P2O5 (space group Pnma), carbon-on-oxygen substitution (C_O) | ML-HSE (remark: further charges may be stable) | (0/+) donor level below the conduction band: 4.66 eV